Note: every value here is a machine-learned estimate of the named method's result; none was calculated or measured. Some random noise has been added.

For the interfacial dopant segregation energy for a single oxygen interstitial at the boundary between Si (001) and a film of YB2 (remark: an idealized interface), the ML-r2SCAN value is about -1.4 eV.
According to ML-r2SCAN+rVV10, the relaxed separation energy per unit area for the Cu (111)/RuO2 (110) interface after the addition of nitrogen impurities at 8.9e14 cm⁻² (remark: this method has passed no lab check, and failed one on pairs that react) equals 1.0 J/m².
Checked the ML-r2SCAN+rVV10 interfacial work of separation (both surfaces relaxed, impurity retained by the one that binds it more strongly) for the Sb (0001)/LaPO4 (010) interface after the addition of 5.4e14 hydrogen atoms per square centimetre (remark: this method failed a lab check: a work of adhesion's change between two substrates) and got about 0.3 J/m².
The table lists the ML-HSE06 pair binding energy (energy released on pairing) for neutral defects for an As dopant on an O site next to a Zn dopant on a Ga site in beta-Ga₂O₃ as 1.4 eV.
In this work, the Eb for neutral pair from neutral constituents (energy cost of separating the pair) for an As–H defect pair (As_O–H_i) in zircon (ZrSiO4) at the ML-HSE06 level is about 3.5 eV.
Method: ML-r2SCAN; property: segregation energy (best interface site versus semiconductor bulk, negative values favour pile-up); structure: zinc substituting for Si at the interface that SiGe (001) forms with Ta5Si3 (remark: an idealized interface); value: -1.1 eV.
Within ML-r2SCAN, the relaxed work of adhesion for the Pt (111)-on-Pt-terminated PtCoO2 (0001) interface carrying oxygen at a dose of 1.0e15 cm^-2 (remark: not checked against measurements) comes to 2.01 J/m².
With the ML-HSE06 functional, the complex binding energy for neutral defects (energy released on pairing) for Sb on S's site next to Sb on S's site in 2H-MoS2 (P63/mmc) works out to about -0.2 eV.
Applied to a single niobium interstitial at the SiGe (001) face beneath a layer of Yb (remark: an idealized interface), ML-r2SCAN gives the solute segregation energy (energy with the dopant at its preferred interface site less that with it in the semiconductor) as about -3.6 eV.
The ML-r2SCAN+rVV10 work of separation (relaxed, with the impurity staying on whichever surface gives the lower energy) for the Ba (110)/MoC (10-10) junction incorporating 4.7 atoms of sulfur per square nanometre (remark: this method has passed no lab check, and failed one on pairs that react) is 1.0 J/m².
With ML-HSE06, the pair binding energy for neutral defects (energy cost of separating the pair) for a pair made of Cl on the O site and a Ru interstitial in theta-alumina is about -0.1 eV.
Checked the ML-r2SCAN segregation energy (dopant energy at the best interface site minus that inside the semiconductor) for an interface between K and Si (111) containing a substitutional magnesium atom (remark: an idealized interface) and got about -2.1 eV.
We report the ML-HSE06 E$_{b}$ (neutral pair from neutral constituents, energy cost of separating the pair) for a cobalt–copper defect pair (Co$_{\mathrm{Ge}}$–Cu$_{\mathrm{Ge}}$) in α-Ge as about -0.1 eV.
Method: ML-HSE06; property: binding energy (positive if they attract) (between neutral defects); structure: the chromium interstitial adjacent to a gallium substitutional in diamond-cubic germanium (#227); value: 1.4 eV.
In this work, the binding energy (separated minus paired, all defects neutral) for the centre in ML WSe2 resulting from the capture of an adsorbed silver atom by a vacant Se site at the ML-HSE06 level is 2.8 eV.
